monolayer BiOBr on Ca2N
functional: ML-r2SCAN+rVV10 with HSE06 band edges
remark: this method failed a lab check
n-type Schottky barrier height: -0.67 eV